According to ML-DFT-r2SCAN, PdIn₃Al₂ (Fddd) has a free-carrier plasma frequency of 5.52 eV. According to ML-DFT-r2SCAN, MgCdSnS₄ (Imma) has an electron effective mass of 0.220 m₀. At the ML-DFT-r2SCAN level, Ba₃Mg₂ (P4/mbm) shows an estimated band gap of 0.00 eV. According to ML-DFT-r2SCAN, Ni₃Cd/HfO₂ (remark: a learned potential made the glass) has a work per unit area to separate the interface without relaxation of 1.07 J m-2. According to an ML model of a learned potential, a-Ga₀.₂Te₀.₈ has a ρ_mass of 5.48 g/cm^3. According to ML-HSE06 with spin-orbit coupling, CuMgScTe₃ (P2₁/m) has an estimated band gap of 0.62 eV. At the ML-r2SCAN+rVV10 with HSE06 band edges level, MoO₃ (100) grown on InP (110), coincidence cell 2 shows a valence band offset E_v(MoO₃) − E_v(InP) of -2.49 eV. At the ML-DD-RSH-CAM level, a C_{O} center in SnO₂ (P4₂/mnm) (remark: further charges may be stable) shows an E(+/0) - E_VBM of 3.20 eV. According to ML-DFT-r2SCAN, Ce₃N₄(011̄5) (R3̄m) has an IP of 3.97 eV. At the ML-HSE06 on a learned potential's paths level, cerium vacancy (V_{Ce}) diffusion in Na₃Ce₂NpN₆ (C2/m) (ion charge: 2, path: the easiest) shows a migration barrier E_m of 2.26 eV. At the ML-DFT-r2SCAN level, CdBa₂Nb (Cmme) shows an electron-phonon resistivity at 300 K of 68 μΩ·cm. At the ML-r2SCAN with hybrid band edges level, amorphous Ta0.8Hf0.2O2.4 on monolayer WSe2 (remark: a learned potential made the glass; this method failed a lab check) shows an electron barrier height of 0.42 eV. At the ML-DFT-r2SCAN level, LaBiO₃ (C2/c) shows an effective mass of holes of 5.7 m₀. According to ML-DFT-r2SCAN, EuPtTiTe₅ (Cm) has a bulk elastic modulus of 29.4 GPa. At the ML-DD-RSH-CAM level, a N_{S} center in La₂Cu₂O₂TeS (P4mm) (remark: further charges may be stable) shows an E(0/-) - E_VBM of 0.73 eV. At the ML-r2SCAN+U+rVV10 level, Ti₃Mn₂Fe₇O₂₀ (P1̄) shows an electron effective mass of 5.3 m₀. According to ML-DFT-r2SCAN, Pd₈Pt₂Al (C2/m) has an electron-phonon resistivity at 300 K of 22.4 μΩ·cm. According to ML-DFT-r2SCAN, Ba2CaWN4 (Pmmn) has a low-frequency dielectric constant of 17.7. At the ML-r2SCAN+rVV10 level, t-HfO₂ (100) covered by AlGaAs₂ (100) [zincblende (110)], coincidence cell 2 (remark: this method failed a lab check) shows a work of separation (WoS) of 1.34 J m-2. At the ML-r2SCAN+rVV10 level, SrNbO₃(111) (Pm3̄m) shows a surface formation energy of 1.73 J m-2. At the ML model of a dielectric-dependent hybrid with spin–orbit coupling level, the LaScO₃/SrHfO₃ heterojunction (substrate: BaSnO₃(001)) (remark: this method failed a lab check) shows a valence band offset E_v(LaScO₃) − E_v(SrHfO₃) of 0.52 eV. At the ML-DFT-r2SCAN level, Zr₁₂Ta₂Al₂TeO(211) (P4/mmm) shows a surface formation energy of 1.75 J m-2. At the ML-DFT-r2SCAN level, amorphous Hf93Nb7 oxide (remark: a learned potential made the glass) shows a static dielectric constant of 19.7. According to ML-HSE06, on the structure from r2SCAN, CaLaScTiO6 (Pc) has an ε_inf of 4.57. According to ML-r2SCAN+rVV10, amorphous W43Ta34Hf23 oxide (remark: a learned potential made the glass) has a Young's modulus of elasticity of 59 GPa. At the ML-r2SCAN+rVV10 level, AgCu2PO4 (I-42m) shows a formation enthalpy of -1.26 eV per atom. According to ML-DFT-r2SCAN, Y₂AgS (R3̄m) has an estimated band gap of 0.00 eV. According to ML-DFT-r2SCAN, Ti₂Al (I4/mcm) has a formation enthalpy of -0.21 eV per atom. According to ML-r2SCAN+rVV10, C₁₂H₉Ag₃Bi₂N₂O₁₂ (P1̄) has an effective mass of holes of 7.1 m₀. At the ML-DFT-HSE06 level, Ca3GeS4 (Pmm2) shows an estimated band gap of 1.72 eV. According to ML-DFT-HSE06, Mg₁₀Zn₃Cd₃Ru₂O₁₈ (I4₁22) has an estimated band gap of 2.02 eV. At the ML-DFT-r2SCAN level, Y₃MnGaS₇(101̄0) (P6₃) (from the bulk band edges) shows an IP of 5.37 eV.